# ML estimates for real and hypothetical materials (not calculations)

Ca3H6NCl5 (Pnma) was studied in ML-DFT-r2SCAN, where its formation energy equals -1.6 eV/atom.
the Cu(110)/monolayer HfSe2 junction was studied in ML-r2SCAN+rVV10 with HSE06 band edges (remark: this method failed a lab check), where its n-type barrier height equals 0.2 eV.
Within ML-DFT-r2SCAN, LiGdS2 (Pnma) is found to have an incompressibility of 52 GPa.
Within ML-r2SCAN+rVV10 with HSE06 band edges, F-43m ScPdSb(100) on a Cmcm BaZnOS(010) substrate is found to have a valence band offset (ScPdSb relative to BaZnOS) of 2.9 eV.
Ce2RaS3 (P-3m1) was studied in ML-r2SCAN+rVV10, where its formation energy equals -2.3 eV/atom.
Ge interstitial migration in PdCaGe (P63/mmc) (path: the easiest) was studied in ML-r2SCAN on a learned potential's paths, where its migration barrier E_m equals 0.4 eV.
Within ML-DFT-r2SCAN, Be2Zr3C4 (Pnnm) is found to have an estimated energy gap of 0.0 eV.
Within ML-r2SCAN+U, PoO2 (I4/m) is found to have an effective hole mass of 1.9 m0.
Within ML-DFT-r2SCAN, Co3Zn4V4Ti5 (Pmmm) is found to have an incompressibility of 136 GPa.
Within an ML model of a dielectric-dependent hybrid with spin–orbit coupling, β-Ga1.25Al0.75O3/β-AlGa0.5In0.5O3, coherently strained to (010)-oriented β-Al1.5In0.25Ga0.25O3 (remark: this method failed a lab check) is found to have a valence band offset (β-Al0.75Ga1.25O3 relative to β-AlIn0.5Ga0.5O3) of 0.0 eV.
Within ML-DFT-r2SCAN, Al2TaSr (P4/mmm) is found to have an incompressibility of 63 GPa.
Co4Fe6Sc5Si10 (I4/mmm) was studied in ML-DFT-PBEsol, where its incompressibility equals 176 GPa.
Within ML-DFT-r2SCAN, Al4Pd2YSr (Amm2) is found to have a modulus of rigidity of 41 GPa.
a-In0.78Sn0.14Zn0.08O1.53 was studied in ML-r2SCAN+rVV10 (remark: a learned potential made the glass), where its energy of formation equals -1.8 eV/atom.
Within ML-r2SCAN+rVV10, MnBa2SbSe5 (Cmc21) is found to have a plasma energy ħω_p of 1.2 eV.
Within ML-r2SCAN with HSE06 band edges, vanadium incorporated on the Ge sublattice in Hf3GeO8 (I-42m) (under the most favorable growth conditions for the defect) (remark: further charges may be stable) is found to have a formation energy with the Fermi level at midgap of 0.3 eV.
Within ML-r2SCAN+rVV10 with HSE06 band edges, the Hf(0001)/monolayer PdSe2 junction (remark: this method failed a lab check) is found to have an n-type barrier height of 1.2 eV.
Within ML-r2SCAN+rVV10 with HSE06 band edges, a Zn antisite on the Be site in Pb2Zn2Be2Se9 (R32) (under the most favorable growth conditions for the defect) (remark: further charges may be stable) is found to have a formation energy with the Fermi level at midgap of 0.0 eV.
O and Sr on each other's sites in Sr6MgTa2Se6O24 (R3) (charge: 0) was studied in ML-DFT-r2SCAN, where its formation energy of a close antisite pair equals 5.0 eV.
an Im-3m Li(110)/P-6m2 NbN(10-12) stack, lattice match 3 was studied in ML-r2SCAN+rVV10 (remark: this method failed a lab check), where its ideal work of separation (W_sep) equals 2.3 J m⁻².
Within ML-r2SCAN+rVV10, a-In0.78Ga0.11Sn0.11O1.555 (remark: a learned potential made the glass) is found to have an energy of formation of -1.8 eV/atom.
Within ML-DFT-PBEsol, Pt3Co2Ti4 (0 1 0) (C2/m) is found to have a surface energy γ of 2.1 J m⁻².
R-3m LaSb5O12(10-14) on a F-43m GaSb(110) substrate was studied in ML-r2SCAN+rVV10 with HSE06 band edges, where its valence band offset (LaSb5O12 relative to GaSb) equals -3.2 eV.
Within ML-r2SCAN+rVV10, CeLiRbSe3 (P21/m) is found to have a formation energy of -1.7 eV/atom.
W2CuSmO8 (P-1) was studied in ML-r2SCAN+rVV10, quasi-harmonic to first order, where its mean linear thermal expansion coefficient at 300 K from r2SCAN equals 5 ppm/°C.
A vacant O site in P2Te2O9 (Cc) (under the most favorable growth conditions for the defect) was studied in ML-r2SCAN with HSE06 band edges (remark: further charges may be stable), where its formation energy with the Fermi level at midgap equals 1.9 eV.
Within ML-DFT-HSE06, Ru3OsBr8O4 (Immm) is found to have a high-frequency dielectric constant of 10.
Within ML-r2SCAN+rVV10, a-Te37Ge35Sb28 (remark: a learned potential made the glass) is found to have an E of 31 GPa.
Within ML-HSE06+D3, a neutral vacant S site in CuYCaS3 (P21/m) (S-rich) is found to have an energy of formation of 3.6 eV.
Within ML-DFT-r2SCAN, Mg4Ag8Ba (I4/mmm) is found to have an estimated energy gap of 0.0 eV.
C4H8CdO6 (P21/c) was studied in ML-r2SCANh, where its ε(0) equals 4.8.
Within ML-DFT-r2SCAN, the P–S exchange defect in Ca2P2S6 (R3) (charge: 0) is found to have a formation energy of a close antisite pair of 4.0 eV.